# Predictions of a model fitted to DFT for materials that may not exist (not first-principles results)

With ML-r²SCAN, we obtain for HgCuSCl (space group Pbam, orthorhombic) a hole mass of 1.85 m_e.
Calculations on FeCu2I4 (space group I-42m, tetragonal) with ML-r2SCAN+U+rVV10 yield a hole mass of 2.09 m_e.
Calculations on SrNiSn2Os2O16 (space group P-6m2) with ML-r2SCAN+rVV10 yield a hole mass of 5.6 m_e.
Calculations on RhBa6As2Br3 (space group C2/m, monoclinic) with ML-r2SCAN+rVV10 yield a hole mass of 6.8 m_e.
Calculations on SnMoCeCaO6 (space group P1, triclinic) with ML-r2SCAN+U yield a hole mass of 7.4 m_e.
Calculations on AgCoYKO4 (space group C2, monoclinic) with ML-r²SCAN yield a hole mass of 3.12 m_e.
Calculations on PbSe6 (space group C2/c, monoclinic) with ML-r²SCAN yield a hole mass of 0.64 m_e.
With ML-r²SCAN, we obtain for HSi2O3F3 (space group P3, trigonal) a hole mass of 9.0 m_e.
With ML-r2SCAN+U, we obtain for NaB2Br4Cl4 (space group Immm) a hole mass of 4.4 m_e.
Calculations on CaAgSb (space group P21/m) with ML-r2SCAN+rVV10 yield a hole mass of 0.189 m_e.
With ML-r²SCAN, we obtain for Al2CTe (space group I-42d, tetragonal) a hole mass of 0.62 m_e.
With ML-r²SCAN, we obtain for SrCaO4 (space group P2/c) a hole mass of 2.58 m_e.
With ML-r2SCAN+rVV10, we obtain for HgMg2O3 (space group C2/m, monoclinic) a hole mass of 1.37 m_e.
Calculations on RhMgCsF6 (space group Imma, orthorhombic) with ML-r²SCAN yield a hole mass of 6.4 m_e.
With ML-r2SCAN+rVV10, we obtain for Fr6K2Li3Po6Au2 (space group P4/nmm, tetragonal) a hole mass of 1.26 m_e.
With ML-r2SCAN+U, we obtain for W2MnInO8 (space group P-1, triclinic) a hole mass of 8.5 m_e.